# Predictions of a model fitted to DFT for materials that may not exist (not first-principles results)

Compound, Space group, Functional, Remark, Result
NH₄PbCl₃, "R3, No. 146", ML-r2SCAN shifted to the HSE06 gap + SOC, -, n_o(589 nm) 2.05
LiGdSeS, R3m, ML-r2SCAN+rVV10 shifted to the HSE06 gap, -, n_c(589 nm) 2.53
Ba₂ZrO₄(001)/tin selenide (010) (Cmcm) heterointerface, -, ML-r2SCAN+rVV10 with HSE06 band edges, -, conduction-band offset (film minus the substrate) 1.93 eV
Ba₆Y₇In₉NiPd₄₂, "P1, No. 1", ML-DFT (r2SCAN), -, T_Debye 234 K
bismuth(0001)/dinickel silicide (210), -, ML-r2SCAN+rVV10, this method failed a lab check, interfacial work of adhesion (bounded above by 2γ of the metal) 0.62 J m-2
TlBeI₃, "C2/m, No. 12", ML-r2SCAN shifted to the HSE06 gap + SOC, -, static electronic birefringence 0.057
Ti₅Co, "P4/mmm, No. 123", ML-DFT (r2SCAN), -, resistivity–mean free path product along the best axis 9.8 ×10⁻¹⁶ Ω m²
Zr₂MoCo, "Fm-3m, No. 225", ML-DFT (r2SCAN), -, interband ε_2 at 1.25 eV 34.6